Neither calculated nor measured, every value below is a machine-learned model's estimate of what the named method would find. Some random noise has been added.

Q: What is the ML-predicted r2SCAN segregation energy (negative when the best interface site is more stable than a site inside the semiconductor) for N on the Si sublattice at the boundary between Si(111) and a film of Gd5Si3 (remark: an idealized interface)? A: -3.85 eV.
With ML-predicted r2SCAN, the segregation energy (dopant energy at the best interface site minus that inside the semiconductor) for Li at an interstitial site sitting between the amorphous Y2O3 film and the SiGe(001) surface (remark: an idealized interface; a learned potential made the glass) is about -1.17 eV.
What does ML-predicted r2SCAN give for the interfacial dopant segregation energy of the ZrIr3 (relaxed from COD 1523584)/Si(111) interface with an extra Zr atom between lattice sites (remark: an idealized interface)? about -2.9 eV.
Checked the ML-predicted r2SCAN dopant segregation energy (best interface site relative to the semiconductor interior, negative if the interface is preferred) for Al at an interstitial site at an interface site in the ZrSi (FeB type)/Ge(001) stack (remark: an idealized interface) and got -2.9 eV.
If ML-predicted r2SCAN is used for Se occupying one Si site at the interface of Hf4CuSi4 on Si(110) (remark: an idealized interface), the resulting segregation energy (energy change on moving the dopant from inside the semiconductor to its most stable interface site) is -3.38 eV.
What does ML-predicted r2SCAN give for the segregation energy per atom (most stable interface position minus a position inside the semiconductor) of substitutional In at the interface that Si(111) forms with HfRh (remark: an idealized interface)? -1.04 eV.
[ML-predicted r2SCAN] The dopant segregation energy (best interface site relative to the semiconductor interior, negative if the interface is preferred) for Sn on a host lattice site at the interface of Mo2C on Si(110) (remark: an idealized interface) is -0.36 eV.
What does ML-predicted r2SCAN give for the best-site segregation energy of substitutional Be in the interfacial region of amorphous In0.9P0.1O1.6/Si(001) (remark: an idealized interface; a learned potential made the glass)? about -2.5 eV.
